# ML estimates for materials that may not exist (not first-principles results)

Formula  Method  Remark  Electron barrier [eV]
Ni (111)–monolayer α-In2Se3 (tetrahedral In down) interface  ML-r2SCAN+rVV10 with HSE06 band edges  this method failed a lab check  0.25
CuZn (110)–monolayer arsenene interface  ML-r2SCAN+rVV10 with HSE06 band edges  this method failed a lab check  0.59
NiAl (110)–monolayer PbI2 interface  ML-r2SCAN+rVV10 with HSE06 band edges  this method failed a lab check  0.47
graphite–monolayer GeSe interface  ML-r2SCAN+rVV10 with HSE06 band edges  this method failed a lab check  1.40
monolayer InSe on Ir(110)  ML-r2SCAN+rVV10 with HSE06 band edges  this method failed a lab check  0.70
1T-TaS2–monolayer ZrS3 interface  ML-r2SCAN+rVV10 with HSE06 band edges  this method failed a lab check  0.64
ZrSiSe–monolayer InSe interface  ML-r2SCAN+rVV10 with HSE06 band edges  this method failed a lab check  0.83
monolayer h-BN on Ta2Se  ML-r2SCAN+rVV10 with HSE06 band edges  this method failed a lab check  2.65
RhTe2–monolayer InSe interface  ML-r2SCAN+rVV10 with HSE06 band edges  this method failed a lab check  0.86
Nb2CS2–monolayer ZrNCl interface  ML-r2SCAN+rVV10 with HSE06 band edges  this method failed a lab check  1.11
In (101)–monolayer WSSe (S side down) interface  ML-r2SCAN+rVV10 with HSE06 band edges  this method failed a lab check  0.25
monolayer phosphorene on AuIn2(111)  ML-r2SCAN+rVV10 with HSE06 band edges  this method failed a lab check  0.37
Au (111)–monolayer WSi2N4 interface  ML-r2SCAN+rVV10 with HSE06 band edges  this method failed a lab check  1.56
monolayer WSi2N4 on VTe2  ML-r2SCAN+rVV10 with HSE06 band edges  this method failed a lab check  1.78
HfN (100)–monolayer HfS2 interface  ML-r2SCAN+rVV10 with HSE06 band edges  this method failed a lab check  0.22
1T-TaS2–monolayer MoSe2 interface  ML-r2SCAN+rVV10 with HSE06 band edges  this method failed a lab check  1.27
Nb2CS2–monolayer GeS interface  ML-r2SCAN+rVV10 with HSE06 band edges  this method failed a lab check  2.15
Pb (110)–monolayer WSi2N4 interface  ML-r2SCAN+rVV10 with HSE06 band edges  this method failed a lab check  0.63
Mg (10-10)–monolayer antimonene interface  ML-r2SCAN+rVV10 with HSE06 band edges  this method failed a lab check  0.65
monolayer MoTe2 on AuIn2(111)  ML-r2SCAN+rVV10 with HSE06 band edges  this method failed a lab check  0.53
monolayer phosphorene on TiN(100)  ML-r2SCAN+rVV10 with HSE06 band edges  this method failed a lab check  0.11
As (0001)–monolayer Sb2Te3 interface  ML-r2SCAN+rVV10 with HSE06 band edges  this method failed a lab check  -0.11
As (01-12)–monolayer SnS2 interface  ML-r2SCAN+rVV10 with HSE06 band edges  this method failed a lab check  0.22
monolayer ZrS3 on Td-MoTe2  ML-r2SCAN+rVV10 with HSE06 band edges  this method failed a lab check  0.25
PtTe–monolayer Sb2Te3 interface  ML-r2SCAN+rVV10 with HSE06 band edges  this method failed a lab check  0.24
CoSi2 (110)–monolayer GeS interface  ML-r2SCAN+rVV10 with HSE06 band edges  this method failed a lab check  1.23
NbC (100)–monolayer SnS2 interface  ML-r2SCAN+rVV10 with HSE06 band edges  this method failed a lab check  0.14
AuAl2 (111)–monolayer BiOBr interface  ML-r2SCAN+rVV10 with HSE06 band edges  this method failed a lab check  -0.49
Mo (110)–monolayer h-BN interface  ML-r2SCAN+rVV10 with HSE06 band edges  this method failed a lab check  2.07
PtTe2–monolayer WSSe (S side down) interface  ML-r2SCAN+rVV10 with HSE06 band edges  this method failed a lab check  0.44
In (101)–monolayer HfS2 interface  ML-r2SCAN+rVV10 with HSE06 band edges  this method failed a lab check  0.24
monolayer BiOI on Mg(0001)  ML-r2SCAN+rVV10 with HSE06 band edges  this method failed a lab check  -0.56